Estimates for ideal, clean interfaces

Formula & Functional & Remark & Work of separation [J/m^2] \\
\hline
NiAl(111)/cubic HfO2(110) & ML-estimated r2SCAN+rVV10 & this method failed a lab check: work of separation & 2.17 \\
TaGe2(0001)/Th2N2Te(102) & ML-estimated r2SCAN+rVV10 & this method failed a lab check: work of separation & 1.34 \\
YB12(110)/ZnTe(110) & ML-estimated r2SCAN+rVV10 & this method failed a lab check: work of separation & 1.21 \\
LuIr2(111)/δ-NbN(100) & ML-estimated r2SCAN+rVV10 & - & 3.28 \\
Lu(10-10)/Co2MnAl(100) & ML-estimated r2SCAN+rVV10 & - & 3.85 \\
V(110)/monazite-type LaPO4(001) stack & ML-estimated r2SCAN+rVV10 & this method failed a lab check: a work of adhesion's change between two substrates & 1.36 \\
Si(100)/Ca2AsI(10-14) & ML-estimated r2SCAN+rVV10 & - & 1.03 \\
CoPt(101)/TiSe(10-10) & ML-estimated r2SCAN+rVV10 & - & 2.45 \\
Nb3Pt(110)/Bi12SiO20(110) & ML-estimated r2SCAN+rVV10 & this method failed a lab check: work of separation & 3.35 \\
Fd-3m MgSc2S4(110) on I-42d CuGaS2(110) & ML-estimated r2SCAN+rVV10 & - & 0.67 \\
Pd3Te2(010)/Ga2AsP(100) [zincblende (110)] & ML-estimated r2SCAN+rVV10 & this method failed a lab check: work of separation & 1.03 \\
Li(111)/BeO2H2(011) & ML-estimated r2SCAN+rVV10 & this method failed a lab check: work of separation & 0.7 \\
Pnma IrSi(101) on Pm-3m MgPd(110) & ML-estimated r2SCAN+rVV10 & - & 2.97 \\
NdPt2(110)/OsSi(110) & ML-estimated r2SCAN+rVV10 & this method failed a lab check: work of separation & 3.58 \\
R-3m Y2C(10-14) on Cmcm Ca3VN3(010) & ML-estimated r2SCAN+rVV10 & this method failed a lab check: work of separation & 1.06 \\
Ta(110)/Pt2Si3(0001) & ML-estimated r2SCAN+rVV10 & - & 3.9 \\
FePt(101)/La2Pd2O5(110) & ML-estimated r2SCAN+rVV10 & this method failed a lab check: work of separation & 1.81 \\
R-3m AgInO2(01-12) on Pa-3 MgSe2(100) & ML-estimated r2SCAN+rVV10 & - & 1.04 \\
Sr2Nb5O9(001)/Ca4As2O(001) & ML-estimated r2SCAN+rVV10 & this method failed a lab check: work of separation & 0.94 \\
Zr5Te4(100)/Ir(110) & ML-estimated r2SCAN+rVV10 & - & 3.71 \\
AlAs(110)/HoN(100) & ML-estimated r2SCAN+rVV10 & - & 1.01 \\
PrPt2(110)/Sb2Se3(101) & ML-estimated r2SCAN+rVV10 & this method failed a lab check: work of separation & 1.62 \\
Ti3InN(111)/La2O2Se(0001) & ML-estimated r2SCAN+rVV10 & this method failed a lab check: work of separation & 1.72 \\
Ca(001)/rock salt-type NaCl(001) stack & ML-estimated r2SCAN+rVV10 & this method failed a lab check: a work of adhesion's change between two substrates & 0.23 \\